Surrogate-model predictions for known or invented materials (not first-principles results)

We ran ML-r2SCAN on a-Sr0.85P0.15O1.225 (remark: a learned potential made the glass) and found that its static relative permittivity is 12.8.

When amorphous Si47Al37Mg16 oxide is calculated with ML-r2SCAN (remark: a learned potential made the glass), the static relative permittivity is 6.18.

We ran ML-r2SCAN on amorphous P72As28 oxide (remark: a learned potential made the glass) and found that its static relative permittivity is 6.48.

We ran ML-r2SCAN on a-In0.37Zn0.26Sn0.26Ge0.11O1.555 (remark: a learned potential made the glass) and found that its static relative permittivity is 14.6.

When a-Si0.62B0.23Sr0.1Al0.05O1.76 is calculated with ML-r2SCAN (remark: a learned potential made the glass), the static relative permittivity is 4.91.

When amorphous Ta-Bi-Hf-O (cation ratio Ta:Bi:Hf = 50:31:19) is calculated with ML-r2SCAN (remark: a learned potential made the glass), the static relative permittivity is 22.3.

We ran ML-r2SCAN on a-ZrBiOxNy (Zr:Bi = 58:42, O:N = 63:37) (remark: a learned potential made the glass) and found that its static relative permittivity is 29.2.

When a-B0.52Mg0.42Si0.06O1.32 is calculated with ML-r2SCAN (remark: a learned potential made the glass), the static relative permittivity is 6.36.

We ran ML-r2SCAN on a-Ge11Sb55Se34 (remark: a learned potential made the glass) and found that its static relative permittivity is 34.4.

When a-Y0.49Nb0.39Si0.12O1.95 is calculated with ML-r2SCAN (remark: a learned potential made the glass), the static relative permittivity is 18.7.

We ran ML-r2SCAN on amorphous Al83Ge12Si5 oxynitride with 50% N (remark: a learned potential made the glass) and found that its static relative permittivity is 9.8.

When a-Ga21Se25Si19Te35 is calculated with ML-r2SCAN (remark: a learned potential made the glass), the static relative permittivity is 11.4.

We ran ML-r2SCAN on a-AlOxNy (O:N = 43:57) (remark: a learned potential made the glass) and found that its static relative permittivity is 9.6.

When a-Ta0.77Bi0.13W0.05Al0.05O2.345 is calculated with ML-r2SCAN (remark: a learned potential made the glass), the static relative permittivity is 18.9.

We ran ML-r2SCAN on a-BSiOxNy (B:Si = 53:47, O:N = 54:46) (remark: a learned potential made the glass) and found that its static relative permittivity is 4.81.

We ran ML-r2SCAN on a-ZrWOxNy (Zr:W = 63:37, O:N = 88:12) (remark: a learned potential made the glass) and found that its static relative permittivity is 19.5.